Machine-learning estimates, not calculations

crystal	space group	system	theory	result
monoclinic zirconium dioxide	-	oxygen divacancy	ML-HSE06	binding energy (positive if they attract) (v_O(0) + v_O(0) → v_O–v_O(0)) 0.12 eV
bixbyite indium(III) oxide	Ia-3	Hf atom occupying an In lattice site neighboring a Fe interstitial	ML-estimated HSE06	binding energy (positive if they attract) (Hf_In(+1) + Fe_i(+1) → Hf_In–Fe_i(+2)) -0.42 eV
sinoite (disilicon dinitride oxide)	-	Li atom occupying a Si lattice site neighboring an Y atom occupying a Si lattice site	surrogate HSE06	binding energy (positive if they attract) (Li_Si(-3) + Y_Si(-1) → Li_Si–Y_Si(-4)) -1.52 eV
h-boron nitride	P63/mmc	C atom occupying a N lattice site neighboring a vanadium interstitial	ML-estimated HSE06	binding energy (positive if they attract) (between neutral defects) 4 eV
α-quartz silica	-	As atom occupying a Si lattice site neighboring a Be interstitial	ML-predicted HSE06	binding energy (positive if they attract) (As_Si(-1) + Be_i(+2) → As_Si–Be_i(+1)) 4.23 eV
o-hafnia	Pca21	C atom occupying a Hf lattice site neighboring a Ni atom occupying a Hf lattice site	ML-estimated HSE06	binding energy (positive if they attract) (C_Hf(-2) + Ni_Hf(-3) → C_Hf–Ni_Hf(-5)) 0.2 eV
diamond cubic silicon	Fd-3m	F interstitial neighboring a Mn interstitial	ML-HSE06	binding energy (positive if they attract) (F_i(-1) + Mn_i(+1) → F_i–Mn_i(0)) 1.3 eV
cubic yttria	Ia-3	Y vacancy neighboring a vanadium interstitial	ML-predicted HSE06	binding energy (positive if they attract) (v_Y(-3) + vanadium_i(+1) → v_Y–vanadium_i(-2)) 2.49 eV